Surrogate-model predictions

{"compound": "Ta2Se(001)/Ir3Ge7(100) interface", "method": "ML-predicted r²SCAN+rVV10", "work of separation [J/m²]": 0.65}
{"compound": "ZnCl2(100)/MnS(100) interface", "method": "ML-predicted r²SCAN+rVV10", "work of separation [J/m²]": 0.61}
{"compound": "Fm-3m Al(100) on P6/mmm NbAu2(10-10)", "method": "ML-predicted r²SCAN+rVV10", "work of separation [J/m²]": 3.96}
{"compound": "TiIr3(100)/Y2C3(100) interface", "method": "ML-predicted r²SCAN+rVV10", "work of separation [J/m²]": 3.33}
{"compound": "Cmcm NiB(111) on I41/a SrAu2O4(100)", "method": "ML-predicted r²SCAN+rVV10", "remark": "this method failed a lab check: work of separation", "work of separation [J/m²]": 3.15}
{"compound": "IrGe4(0001)/CaMg2N2(0001) interface", "method": "ML-predicted r²SCAN+rVV10", "remark": "this method failed a lab check: work of separation", "work of separation [J/m²]": 1.67}
{"compound": "Fm-3m YP(100) on R-3m TlErS2(0001)", "method": "ML-predicted r²SCAN+rVV10", "remark": "this method failed a lab check: work of separation", "work of separation [J/m²]": 0.32}
{"compound": "MgAl2O4(001)/CoAl(110) interface", "method": "ML-predicted r²SCAN+rVV10", "remark": "this method failed a lab check: a work of adhesion's change between two substrates", "work of separation [J/m²]": 0.74}
{"compound": "tungsten carbide-structured TaN(10−10)/Fe(110) interface", "method": "ML-predicted r²SCAN+rVV10", "remark": "this method has passed no lab check, and failed one on pairs that react", "work of separation [J/m²]": 3.08}
{"compound": "P213 CoSi(111) on P6/mmm FeSn(0001)", "method": "ML-predicted r²SCAN+rVV10", "work of separation [J/m²]": 3.59}
{"compound": "NdZn(100)/Ho(10-10) interface", "method": "ML-predicted r²SCAN+rVV10", "work of separation [J/m²]": 2.51}
{"compound": "P63/mmc Re(0001) on Pm-3m YbPd(111)", "method": "ML-predicted r²SCAN+rVV10", "work of separation [J/m²]": 3.2}